LaPtGa (P-6m2) / ML-r²SCAN / width of the hyperbolic frequency range 0.000 eV